crystal	space group	case	method	remark	result
Sr2Al4Re3Ni15O29	P-1	-	ML-r²SCAN+U	without LO-TO splitting	highest zone-center phonon 768 cm-1
CrGeAsO6	P42nm	at 300 K	ML-r²SCAN+U	-	isotopically pure lattice thermal conductivity 37 W/(m K)
Ta0.8Dy0.2O2.3/4H-SiC interface	-	-	ML-r²SCAN with hybrid band edges	a learned potential made the glass; this method failed a lab check; 4f levels left out	electron barrier 0.34 eV
Mn3FeO8 (manganese iron oxide)	Ibam	-	ML-r²SCAN+U	without LO-TO splitting	highest zone-center phonon 732 cm-1
SrMgGe2 (strontium magnesium germanide)	Pnma	-	ML-DFT-r2SCAN	-	formation energy -0.51 eV/atom
aluminate sodalite Al6Ca4O12Te	-	-	ML-DFT-r2SCAN	-	hole mass 16.9 m_e
calcium metagermanate (CaGeO3)	I41/a	(001)-oriented surface	ML-r²SCAN+rVV10	-	surface energy 1.35 J/m2
lanthanum oxysulfide (La2O2S)	P-3m1	O vacancy (VO)	ML-r²SCAN with HSE06 band edges	further charges may be stable	transition level above valence band (+1/0) 3.29 eV
Li2Rb2K6As3Br19	C2	-	ML-r²SCAN+rVV10	-	electron effective mass 1.16 m_e
ZnMgTe (Zn fraction 0.9375)/Al0.4375Ga0.5625As0.25Sb0.75, (001) orientation, at the in-plane lattice constant of Zn0.125Cd0.875Se	-	-	ML-HSE06+SOC	this method failed a lab check	electron barrier from the first layer into the second -0.36 eV
melt-quenched amorphous Nb2O5–ZrO2–La2O3 (56.1 mol% Nb2O5, 37.4 mol% ZrO2, 6.5 mol% La2O3)	-	-	ML-r²SCAN+rVV10	a learned potential made the glass	density 4.79 g/cm³
Mn6VSi8Mo (10-11)	R3	-	ML-DFT-r2SCAN	-	surface energy 1.84 J/m2
Nb0.9Pr0.1O2.4/GaN interface	-	-	ML-r²SCAN with hybrid band edges	a learned potential made the glass; this method failed a lab check; 4f levels left out	electron barrier 0.90 eV
AgNbO3/PbTiO3, (001) orientation, at the in-plane lattice constant of BaTiO3	-	-	an ML model of a dielectric-dependent hybrid+SOC	this method failed a lab check	electron barrier from the first layer into the second 0.45 eV
a-Fe39B39Co22	-	-	ML-DFT-r2SCAN	a learned potential made the glass	formation energy -0.05 eV/atom
MgZrO3	R3c	interstitial H	an ML model of the study of a defect (r²SCAN, against HSE06's band edges)	further charges may be stable	defect's formation energy in mid-gap, under the growth that favours it 0.95 eV